Compound, Method, Density [g cm⁻³]
amorphous La₀.₆₅Si₀.₃₁Ti₀.₀₄O₀.₈₄N₀.₅₆, an ML model of a learned potential, 5.38
"amorphous GeO₂-MgO-Sc₂O₃ (28.7 mol% MgO and 10.5 mol% Sc₂O₃, balance GeO₂)", an ML model of a learned potential, 3.63
amorphous Si₀.₄₇Ta₀.₃₃La₀.₂O₁.₃₈N₀.₄₆, an ML model of a learned potential, 5.34
amorphous Si₀.₆₆Sr₀.₂Sc₀.₁Ti₀.₀₄O₁.₄₁N₀.₂₃, an ML model of a learned potential, 3.03
amorphous S₆₀Ge₁₈As₁₇Ga₅, an ML model of a learned potential, 2.89
amorphous Te₂₈Ga₂₇Se₂₃Ge₂₂, an ML model of a learned potential, 4.94
amorphous Sb76Al15Ta9 oxynitride with 12% N, an ML model of a learned potential, 5.06
amorphous Ga₈₄Si₁₀Ge₆, an ML model of a learned potential, 4.64
"amorphous La₂O₃-SiO₂-Al₂O₃ (33.8 mol% La₂O₃ and 7 mol% Al₂O₃, balance SiO₂)", an ML model of a learned potential, 4.53
"amorphous La₂O₃-SiO₂-Al₂O₃-MgO (37.7 mol% La₂O₃, 7.2 mol% Al₂O₃ and 7.2 mol% MgO, balance SiO₂)", an ML model of a learned potential, 4.78
amorphous Si₀.₅₉Sr₀.₄₁O₁.₀₆N₀.₃₅, an ML model of a learned potential, 3.49
amorphous Si₀.₄₅La₀.₄Sc₀.₁₁Ti₀.₀₄O₁.₂₁N₀.₃₆, an ML model of a learned potential, 4.55
amorphous As₅₀Se₃₄Ge₁₆, an ML model of a learned potential, 4.41
"amorphous Y₂O₃-Al₂O₃-SiO₂ (28.2 mol% Y₂O₃ and 24.4 mol% Al₂O₃, balance SiO₂)", an ML model of a learned potential, 3.65
amorphous Al₀.₅₇Si₀.₄₃O₁.₁₈N₀.₃₅, an ML model of a learned potential, 2.77
"amorphous MgO-Al₂O₃-SiO₂ (19 mol% SiO₂ and 11.7 mol% Al₂O₃, balance MgO)", an ML model of a learned potential, 2.83